At the ML-r²SCAN and r²SCAN+rVV10 level, ordered WSe1.5S0.5 in P-6m2, hexagonal shows a high-frequency dielectric constant ε∞ of 12.